Surrogate-model predictions

Compound  Functional  Remark  Ideal work of separation [J m-2]
Cr₅B₃(112) [I4/mcm]/SrSn(001) [Cmcm] interface  estimated r2SCAN+rVV10  -  2.21
Mo₂C(101) [Pbcn]/PbS(111) [Fm-3m] interface  estimated r2SCAN+rVV10  this method failed a lab check: work of separation  2.19
Ca(001) bonded to ScN(001) (rock salt type)  estimated r2SCAN+rVV10  this method failed its lab check  0.98
NbSb₂(10-1) [C2/m]/BaCl₂(100) [Pnma] interface  estimated r2SCAN+rVV10  this method failed a lab check: work of separation  0.33
Ru₂B₃(10-12) [P6₃/mmc]/HfIr₃(100) [Pm-3m] interface  estimated r2SCAN+rVV10  -  5.57
Pm-3m Pd3Sn(110) on I4/m Nb5Se4(100)  estimated r2SCAN+rVV10  -  1.44
Nb₃B₄(001) [Immm]/NiS(10-11) [R3m] interface  estimated r2SCAN+rVV10  -  3.47
P42/mnm GeO2(100) on Ima2 Ba2In2O5(100)  estimated r2SCAN+rVV10  -  1.63
MoP(10-11) [P-6m2]/Sr₂Sn(001) [Pnma] interface  estimated r2SCAN+rVV10  this method failed a lab check: work of separation  1.78
P6/mmm NbAu2(10-10) on Fd-3m ZrMo2(111)  estimated r2SCAN+rVV10  -  5.46
LaZn(110) [Pm-3m]/Mg₂V₂O₇(001) [P-1] interface  estimated r2SCAN+rVV10  this method failed a lab check: work of separation  1.66
In(101) [I4/mmm]/Ga₂S₃(010) [Cc] interface  estimated r2SCAN+rVV10  this method failed a lab check: work of separation  0.62
F-43m SiC(110) on Fm-3m CsF(100)  estimated r2SCAN+rVV10  -  0.86
AgInO₂(01-12) [R-3m]/ZrO₂(11-1) [P2₁/c] interface  estimated r2SCAN+rVV10  -  1.52
BaPd(010) [Cmcm]/VNi₃(001) [I4/mmm] interface  estimated r2SCAN+rVV10  -  1.85
CuSe₂(101) [Pnnm]/LaCuOS(001) [P4/nmm] interface  estimated r2SCAN+rVV10  this method failed a lab check: work of separation  0.99